amorphous SiO₂/HfO₂ interface modified by an oxide layer of 75 at.% Sm and 25 at.% Ag on a cation basis | ML-r²SCAN (remark: a learned potential made the glass; this method failed a lab check; the HfO2 is largely crystalline) | change in threshold voltage -0.740 V
trigonal Ga₃CoN₄ [P3m1], nitrogen self-interstitial (Nᵢ) | ML-HSE (remark: further charges may be stable) | (+1/0) CTL above the VBM 1.06 eV
Si3Ag6Hg3Te12Pb4S7 [Pmn21] | ML-r²SCAN | static dielectric constant ε0 22.6
a-HfO₂ covered by FeMo | ML-r²SCAN (remark: a learned potential made the glass) | work of adhesion Wad for rigid separation 2.77 J/m2
ZrSi₂(021) [Cmcm]/MgO₂H₂(0001) [P-3m1] interface | ML-r²SCAN+rVV10 with HSE06 band edges (remark: this method failed a lab check) | φBn 4.79 eV
Ca9Hf3TiSn9Pt4 [Pm], (12-1) surface | ML-r²SCAN | work function 3.57 eV
amorphous Zn61Co31Ge8 oxide | ML-r²SCAN (remark: a learned potential made the glass) | zero-frequency dielectric constant 12.8
tetragonal SiO (silicon monoxide) [P4/nmm], V_{Si} migration, ion charge: 2, path: the easiest | ML-r²SCAN+rVV10 on a learned potential's paths | diffusion energy barrier 1.16 eV
monoclinic PbLiRbSe₂ [C2/m] | ML-r²SCAN+rVV10 | average electron effective mass 0.39 m0
HgCdTe₂(100) [P-4m2] [zincblende (110)] on a CaO(100) [Fm-3m] substrate | ML-r²SCAN+rVV10 with HSE06 band edges | valence band discontinuity ΔEv (positive if higher in HgCdTe₂) 1.41 eV
triclinic Al₄KCsI₆Br₆F₂ [P-1] | ML-r²SCAN and HSE06 | static dielectric constant ε0 5.08
trigonal Pb₂Cu₂La₃As₄ [P-3m1] | ML-r²SCAN | plasma energy 2.37 eV
monoclinic TiAuF₆ [C2/m] | ML-HSE | electronic dielectric constant 2.82
monoclinic Au₂La₆CO [P2₁/c] | ML-r²SCAN | bulk modulus 63 GPa
hexagonal Sn₆Mg₆Ti [P6/mmm] | ML-r²SCAN | heat of formation -0.07 eV per atom
monoclinic In₃Pr₃Sr₂Ba₄Se₁₅ [C2] | ML-HSE | electronic dielectric constant 6.10